Machine-learning estimates, not calculations

{"compound": "o-HfO2", "space_group": "Pca21", "system": "W-on-Hf substitution adjacent to B at a site normally held by Hf", "method": "ML-estimated HSE06", "Fermi-level-dependent binding energy at the conduction band's bottom [eV]": -1.28}